DyB2Pd4Pt4 (C2/m, No. 12) was studied in ML-r²SCAN, where its B/G equals 3.63.
Within ML-r²SCAN, Sc5NbSi4 (P4/m) is found to have a B/G of 1.42.
Within ML-r²SCAN, Tc2Sn3 (Cmcm, No. 63) is found to have a B/G of 1.99.
Sc2Se2S (Immm, No. 71) was studied in ML-r2SCAN+rVV10, where its B/G equals 1.56.
Y3Ru2Ge4 (C2/m, No. 12) was studied in ML-r²SCAN, where its B/G equals 1.97.
Within ML-r²SCAN, Mn2CoN (Imm2) is found to have a B/G of 1.61.
Ca3Ti2ZrN6 (P21/c) was studied in ML-r²SCAN, where its B/G equals 1.48.
ScPt5Al (P4/mmm, No. 123) was studied in ML-r²SCAN, where its B/G equals 2.42.
La3Zr6Ge3B8P5Rh6 (I4mm) was studied in ML-r²SCAN, where its B/G equals 1.75.
La12Sc3MnAu8 (Cmm2) was studied in ML-r²SCAN, where its B/G equals 3.40.
ZrAgGe (Pnma, No. 62) was studied in ML-r²SCAN, where its B/G equals 2.43.
V2RuRh (Amm2, No. 38) was studied in ML-r²SCAN, where its B/G equals 2.55.
CaLi2O4 (I41/a, No. 88) was studied in ML-r²SCAN, where its B/G equals 1.96.
Within ML-r²SCAN, CaRu2Ir2C (I-43m, No. 217) is found to have a B/G of 2.44.
La4SnPS2 (P2/m) was studied in ML-r2SCAN+rVV10, where its B/G equals 1.76.
Within ML-r2SCAN+U, Fr3BO3 (P21/c) is found to have a B/G of 3.08.
Within ML-r²SCAN, Co2CrIn (P3m1, No. 156) is found to have a B/G of 2.10.
Within ML-r²SCAN, LaSc6BiO12 (P-1) is found to have a B/G of 2.27.
FeCd(TeO3)2 (P21/c, No. 14) was studied in ML-r²SCAN, where its B/G equals 2.12.
Within ML-r²SCAN, LaAl2BiRu4O14 (R3, No. 146) is found to have a B/G of 2.14.
Within ML-r²SCAN, silver antimony selenide (I41/amd, No. 141) is found to have a B/G of 2.49.
Within ML-r2SCAN+rVV10, C14H18Cl2I2N2 (P-1, No. 2) is found to have a B/G of 2.49.
Within ML-r²SCAN, Sc3AgAl3 (C2/m, No. 12) is found to have a B/G of 1.79.
Within ML-r²SCAN, CdCo2O3 (Pmc21, No. 26) is found to have a B/G of 4.73.
Within ML-r2SCAN+rVV10, Be2SnS4 (P2) is found to have a B/G of 1.54.
Within ML-r²SCAN, K7BaLa2B15O30 (R32, No. 155) is found to have a B/G of 2.96.
BaLa2Fe2O7 (I4mm) was studied in ML-r2SCAN+U, where its B/G equals 2.00.
Within ML-r²SCAN, Sr2Mo4CuSb3 (P-4m2) is found to have a B/G of 2.23.
Ti8Nb3VBi4O32 (P2, No. 3) was studied in ML-r²SCAN, where its B/G equals 1.90.
SmPdSb (P63/mmc) was studied in ML-r²SCAN, where its B/G equals 2.64.
Within ML-r²SCAN, Ta2Pd2Zr (Immm, No. 71) is found to have a B/G of 3.35.
Within ML-r²SCAN, LaSc9In13Co6Ir (P-62m, No. 189) is found to have a B/G of 1.92.